In2TlAs3 (space group I-4m2); ML-r2SCAN+rVV10; equivalent Debye temperature for the first phonon frequency moment: 257 K